the Hf-Ti-Cu compound Hf$_{4}$TiCu (space group P4/mmm, No. 123) was studied in ML-r2SCAN meta-GGA, where its interband ε2 (3 eV) equals 13.
AgZn (space group Pmmn) was studied in ML-r2SCAN meta-GGA, where its interband ε2 (3 eV) equals 10.
the Pd-In compound Pd$_{8}$In (space group I4/mmm, No. 139) was studied in ML-r2SCAN meta-GGA, where its interband ε2 (3 eV) equals 10.
the Ca-Zn-Ag-Pd compound Ca$_{15}$Zn$_{10}$Ag$_{6}$Pd$_{9}$ (space group C2/m, No. 12) was studied in ML-r2SCAN meta-GGA, where its interband ε2 (3 eV) equals 5.3.
Within ML-r2SCAN meta-GGA, the Cr-Ni-Pt compound Cr$_{2}$NiPt$_{5}$ (space group Pbam, No. 55) is found to have an interband ε2 (3 eV) of 18.
Cu$_{2}$Ca$_{2}$SbP (space group P$\bar{6}$m2, No. 187) was studied in ML-r2SCAN meta-GGA, where its interband ε2 (3 eV) equals 14.
the Y-Cu-Au compound Y$_{2}$CuAu$_{3}$ (space group P4mm, No. 99) was studied in ML-r2SCAN meta-GGA, where its interband ε2 (3 eV) equals 11.
Within ML-r2SCAN meta-GGA, Sb$_{5}$Pt$_{2}$Ag (space group I4/mcm, No. 140) is found to have an interband ε2 (3 eV) of 14.
La$_{10}$Ce$_{5}$Mn$_{3}$Se$_{12}$ (lanthanum cerium manganese selenide) (space group Fmm2, No. 42) was studied in ML-r²SCAN+rVV10, where its interband ε2 (3 eV) equals 5.5.
Within ML-r2SCAN meta-GGA, the La-Zr-Ni-Pd compound LaZr$_{3}$Ni$_{6}$Pd$_{3}$ (space group Pmc2$_{1}$, No. 26) is found to have an interband ε2 (3 eV) of 18.
Within ML-r2SCAN meta-GGA, BaPt$_{2}$BiAs (barium platinum bismuth arsenide) (space group P2$_{1}$/m, No. 11) is found to have an interband ε2 (3 eV) of 9.
Within ML-r2SCAN meta-GGA, IrY$_{6}$O$_{3}$N$_{2}$ (space group C2/m, No. 12) is found to have an interband ε2 (3 eV) of 4.0.
Within ML-r2SCAN meta-GGA, the Ti-Os-Cu compound Ti$_{4}$OsCu (space group P4/mmm, No. 123) is found to have an interband ε2 (3 eV) of 17.
Sc2P (space group Pmm2) was studied in ML-r2SCAN meta-GGA, where its interband ε2 (3 eV) equals 9.
Within ML-r2SCAN meta-GGA, the Fe-Co-Al compound FeCo$_{5}$Al$_{2}$ (space group I4/mmm, No. 139) is found to have an interband ε2 (3 eV) of 15.
the Y-Pt-Al compound Y$_{2}$Pt$_{3}$Al (space group P6$_{3}$/mmc, No. 194) was studied in ML-r2SCAN meta-GGA, where its interband ε2 (3 eV) equals 13.
Pb$_{4}$HgZn$_{3}$MgDy$_{3}$ (space group P6$_{3}$mc, No. 186) was studied in ML-r2SCAN meta-GGA, where its interband ε2 (3 eV) equals 18.
the Ba-Sr-Zn-Sn compound BaSrZn$_{4}$Sn$_{2}$ (space group P$\bar{6}$m2, No. 187) was studied in ML-r2SCAN meta-GGA, where its interband ε2 (3 eV) equals 15.
YMg4Pd (space group Pmma) was studied in ML-r2SCAN meta-GGA, where its interband ε2 (3 eV) equals 6.6.
Within ML-r2SCAN meta-GGA, the Sr-Mg-Ag compound SrMg$_{2}$Ag$_{4}$ (space group I4/mmm, No. 139) is found to have an interband ε2 (3 eV) of 4.0.
ordered Al$_{0.5}$In$_{0.5}$Sn (space group P4/mmm, No. 123) was studied in ML-r2SCAN meta-GGA, where its interband ε2 (3 eV) equals 7.6.
Ba$_{2}$Ca$_{2}$Ge$_{3}$BiPd$_{2}$ (space group P$\bar{4}$2m, No. 111) was studied in ML-r2SCAN meta-GGA, where its interband ε2 (3 eV) equals 10.
the Ni-Co-Pt-Al compound NiCoPtAl (space group F$\bar{4}$3m, No. 216) was studied in ML-r2SCAN meta-GGA, where its interband ε2 (3 eV) equals 12.
the Ca-Rh-Mg compound Ca$_{2}$RhMg (space group R3m, No. 160) was studied in ML-r²SCAN+rVV10, where its interband ε2 (3 eV) equals 6.1.